Values estimated by a neural network for materials that may not exist:

ML-r²SCAN run on Ag8Hg3MnGe4O16 (space group Imm2), neutral O vacancy, O-rich finished: formation energy = 1.83 eV
ML-r²SCAN with HSE06's shift run on amorphous Mo82Zr18 oxide (remark: a learned potential made the glass; this method failed a lab check) finished: estimated Tauc gap = 3.98 eV
ML-r²SCAN run on Ba3In8Ga4O21 (space group P2_1, No. 4), pair of Ga_Ba and Ba_Ga antisite defects, charge: 0 finished: energy to exchange two nearby atoms = 3.55 eV
ML-r²SCAN run on SrMg2Ag3 (space group P6/mmm) finished: bulk modulus = 51.0 GPa
ML-r²SCAN+rVV10 run on Ba9Ca8Ga4Pd10 (space group P-6m2, No. 187) finished: estimated band gap = 0.00 eV
ML-r²SCAN run on crystalline NbLu/amorphous HfO2 gate stack (remark: a learned potential made the glass) finished: unrelaxed work of separation = 4.06 J/m²
ML-r²SCAN run on amorphous Si73Ti22Y5 oxide (remark: a learned potential made the glass) finished: formation energy = -2.99 eV/atom
ML-r²SCAN run on SrAlAuSi2 (space group I-4m2, No. 119) finished: shear modulus = 41.1 GPa
ML-r²SCAN run on PtZrSb (space group F-43m, No. 216), (111) facet finished: adsorption energy of Cl by r2SCAN = -2.03 eV
ML-HSE06 run on Sr2GeO3 (space group Immm, No. 71) finished: estimated band gap = 2.14 eV
ML-r²SCAN+rVV10 with HSE06 band edges run on cubic NbN(100) on top of brownmillerite Ba2In2O5(100) (remark: this method failed a lab check) finished: electron barrier = 0.47 eV
ML-r²SCAN, from the Fermi surface run on Sr4LiCa2Ga2Ag9 (space group Pm) finished: mean plasma frequency = 3.37 eV
ML-r²SCAN+rVV10 run on melt-quenched amorphous Si:H (92 at.% Si and 8 at.% H, 2.633 g/cm3) (remark: a learned potential made the glass) finished: formation energy = 0.28 eV/atom
an ML model of the study of a defect (r²SCAN, against HSE06's band edges) run on boron monophosphide (space group F-43m, No. 216), interstitial selenium (remark: further charges may be stable) finished: defect's formation energy in mid-gap, under the growth that favours it = 7.87 eV
ML-r²SCAN run on MnZn4Cr18Cd6S37 (space group P1) finished: hole mass = 5.5 m_e
an ML model of a dielectric-dependent hybrid with spin–orbit coupling run on junction between Pb0.5Sr0.5HfO3 and Bi0.5La0.5InO3, coherently strained to (001)-oriented SrZrO3 (remark: this method failed a lab check) finished: hole barrier from the first layer into the second = 0.08 eV